Estimated by a model fitted to DFT

We ran estimated r2SCAN+rVV10 on the interface between Na (110) and MgTiO3 (0001) (remark: this method failed a lab check: a work of adhesion's change between two substrates) and found that its reversible work per unit area to separate the interface into two free surfaces is 1.02 J/m². We ran estimated r2SCAN+rVV10 on the LaCuOSe (101) (P4/nmm)/Cu2HgSiS4 (110) (Pmn2_1) interface and found that its work per unit area to separate the interface into two free surfaces is 0.75 J/m². When the Cr2AlC (0001) (P6_3/mmc)/Ta5Si3 (101) (I4/mcm) interface is calculated with estimated r2SCAN+rVV10, the work per unit area to separate the interface into two free surfaces is 5.19 J/m². When the TaSe3 (001) (P2_1/m)/NiAs (10-10) (P6_3/mmc) interface is calculated with estimated r2SCAN+rVV10, the work per unit area to separate the interface into two free surfaces is 0.82 J/m². We ran estimated r2SCAN+rVV10 on the CuFeO2 (01-12) (R-3m)/InGaAs2 (100) (P-4m2) [zincblende (110)] interface and found that its work per unit area to separate the interface into two free surfaces is 0.65 J/m². We ran estimated r2SCAN+rVV10 on the WC (11-20) (P-6m2)/Ca2SiO4 (100) (Pnma) interface (remark: this method failed a lab check: work of separation) and found that its work per unit area to separate the interface into two free surfaces is 1.8 J/m². We ran estimated r2SCAN+rVV10 on the Co2FeAl (110) (Fm-3m)/Cu3Al (100) (Pmmn) interface and found that its work per unit area to separate the interface into two free surfaces is 3.57 J/m². When the Ru (0001) (P6_3/mmc)/CuGaS2 (110) (I-42d) interface is calculated with estimated r2SCAN+rVV10 (remark: this method failed a lab check: work of separation), the work per unit area to separate the interface into two free surfaces is 2.28 J/m². We ran estimated r2SCAN+rVV10 on Pm-3m LiTl(100) on Fm-3m K2SnCl6(100) (remark: this method failed a lab check: work of separation) and found that its work per unit area to separate the interface into two free surfaces is 1.31 J/m². When the interface between Ni (001) and HfSiO4 (100) is calculated with estimated r2SCAN+rVV10 (remark: this method failed a lab check: a work of adhesion's change between two substrates), the reversible work per unit area to separate the interface into two free surfaces is 1.26 J/m². We ran estimated r2SCAN+rVV10 on Fm-3m Cu(111) on P4/nmm HfSiS(001) and found that its work per unit area to separate the interface into two free surfaces is 1.09 J/m². When the Nb3Al2C (110) (P4_132)/HfS3 (001) (P2_1/m) interface is calculated with estimated r2SCAN+rVV10 (remark: this method failed a lab check: work of separation), the work per unit area to separate the interface into two free surfaces is 2 J/m².